Crystal	Space group	Method	Result
Cr2MgCaSi2O10	C2/c, no. 15	ML-r²SCAN+U and HSE06	optical permittivity ε_opt 4.26
OsAsP	Pmn21, no. 31	ML-r²SCAN	optical dielectric constant calculated with r2SCAN 17.2
Al3YS6	P21/m, no. 11	ML-r²SCAN	optical dielectric constant calculated with r2SCAN 6.39
IrGaSe3	R3m, no. 160	ML-r²SCAN	optical dielectric constant calculated with r2SCAN 10.9
IrBaRa2O6	C2/m, no. 12	ML-HSE	optical permittivity ε_opt 4.82
H17C22N2O2F3	P21/c	ML-r²SCAN	optical permittivity ε_opt 2.86
Fe6SnPb7O16F2	P21	ML-HSE	optical permittivity ε_opt 5.52
BeSc2Se4	Pnma	ML-HSE	optical permittivity ε_opt 6.99
ScSeF	P21/m	ML-r²SCAN	optical permittivity ε_opt 5.57
SrCF	C2/m, no. 12	ML-HSE	optical permittivity ε_opt 2.57
lithium yttrium double molybdate (LiYMo2O8)	C2/c, no. 15	ML-HSE	optical permittivity ε_opt 4.09
Zn2(BO3)Br	P2	ML-r²SCAN	optical permittivity ε_opt 3.03
Be2Al4Co6C7	Fm-3m	ML-r²SCAN	optical dielectric constant calculated with r2SCAN 18.4
GaLuLa2O6	P21/c, no. 14	ML-r²SCAN	optical dielectric constant calculated with r2SCAN 4.50
ScSbSe3	P21/m	ML-HSE06, on the structure from r²SCAN+rVV10	electronic contribution to the relative permittivity at the HSE06 level 9.3
CH3NiO3	Pna21, no. 33	ML-r²SCAN and r²SCAN+rVV10	optical permittivity ε_opt 2.94
NiSrRb3H7	P-1, no. 2	ML-r²SCAN	optical permittivity ε_opt 3.09
InFeNiZnO5	P3m1, no. 156	ML-HSE	optical permittivity ε_opt 4.40
ZnCa2AsP	P21/m, no. 11	ML-r²SCAN	optical permittivity ε_opt 8.7
Al2MnCoO6	C2/c, no. 15	ML-HSE	optical permittivity ε_opt 4.24
freieslebenite PbAgSbS3	-	ML-r²SCAN	optical permittivity ε_opt 10.1
TiFeScPbO6	P21, no. 4	ML-HSE06, on the structure from r²SCAN	electronic contribution to the relative permittivity at the HSE06 level 5.74
ZnKSb	P63/mmc, no. 194	ML-HSE	optical permittivity ε_opt 8.4
Sr2Hg2TeSF2	Amm2	ML-HSE	optical permittivity ε_opt 5.73
MnAgRb2O4	P21/m, no. 11	ML-HSE	optical permittivity ε_opt 3.18
BiMg2AlTe2	P3m1	ML-r²SCAN and r²SCAN+rVV10	optical permittivity ε_opt 7.50
YNiAgF6	P-31c, no. 163	ML-r²SCAN+U and HSE06	optical permittivity ε_opt 2.25
Cs4RuF6	R-3c	ML-r²SCAN	optical permittivity ε_opt 2.57
Mg2TiO4	P42/mbc	ML-r²SCAN	optical permittivity ε_opt 3.83
CrIn2TeO8	Cmmm, no. 65	ML-r²SCAN	optical dielectric constant calculated with r2SCAN 5.31
CaLiP3S9	P-1, no. 2	ML-r²SCAN	optical permittivity ε_opt 4.58
nickel tungsten oxide (NiWO4)	P2/c, no. 13	ML-HSE	optical permittivity ε_opt 4.88